We used a machine-learned model to estimate what the named method would give for every value below; these are not calculations or measurements. Some random noise has been added.

Estimated r2SCAN predicts the dopant segregation energy for the ZrW2 (relaxed from COD 1540828)/Si(110) interface with Cu at an interstitial site (remark: an idealized interface) to be about -2.1 eV.
Next is Ru at an interstitial site at the Ge(001) face beneath a layer of NiAs2 (remark: an idealized interface), where estimated r2SCAN puts the interface segregation energy at about -2.39 eV.
Modelling the Ag(111)/rock salt-type TaN(001) junction incorporating 5.7e14 atoms/cm² of B (remark: this method has passed no lab check, and failed one on pairs that react) with estimated r2SCAN+rVV10, one finds that the work of adhesion (energy per area to part the interface into relaxed surfaces, leaving the impurity where the energy is lower) is about 2.4 J/m².
The estimated r2SCAN+rVV10 separation energy per unit area (after relaxation, impurity kept on the side that minimizes the energy) for Cu(001) in contact with rock salt-type ZrC(110) across an interface containing O at 7.0 atoms per nm² (remark: this method has passed no lab check, and failed one on pairs that react) is 2.0 J/m2.
Based on estimated HSE06, the pairwise binding energy for a pair of adjacent defects in diamond comprising substitutional Co and substitutional Mg (remark: all defects neutral) is estimated at about 3.1 eV.
Estimated r2SCAN+rVV10 interfacial work of separation (both surfaces relaxed, impurity retained by the one that binds it more strongly) for In(101)/rock salt-type LiF(001) with an amount of N equivalent to 0.50 ML between film and substrate (remark: this method failed a lab check: a work of adhesion's change between two substrates): 0.4 J/m2.
Turning to the 1NN complex of one Br atom in place of a host As atom with one H atom in place of a host As atom in InGaAs2, the estimated HSE06 pair binding energy (energy of the isolated neutral defects minus that of the neutral pair) amounts to 0.79 eV.
The estimated r2SCAN number for the minimum segregation energy (interface minus semiconductor interior, at the most favourable site) of the Pd interstitial at the interface that Si(111) forms with CrGe (FeSi type) (remark: an idealized interface) is -1.4 eV.
This section concerns Nb occupying one Ca site and the Sb-on-F substitution on neighbouring sites in fluorite CaF2, whose binding energy (cost of moving the two defects far apart, all species neutral) in estimated HSE06 is 4.77 eV.
Using estimated HSE06, we find that the pair binding strength (energy by which the neutral pair lies below its separate neutral constituents) for GaN containing Fe at a site normally held by Ga and Fe at an interstitial site as nearest neighbours is 1.4 eV.
